Estimates, from a fitted model

compound | ML-estimated thermal conductivity λ [W/(m K)]
Ni2SeO5 is 5.9
SrSi1.99Ga0.01 is 8.9
YInPd is 13.1
Na2YLuH8 is 3.25
Cs3Bi2I6F3 (P-3m1) is 0.254
RbIn2Ag5Te6 is 0.259
SCl4 is 1.33
Cr4GeTe4 is 1.09
Tb4As2Ge is 2.11
ZnF is 5.6
La5Sm3O12 is 2.11
BaPrGaAg2O5 is 1.40
ScIrSb is 9.4
Ge2N2S is 18.1
Cs0.94Na0.06Cl is 0.64
NaFe3BiH6O8 is 1.38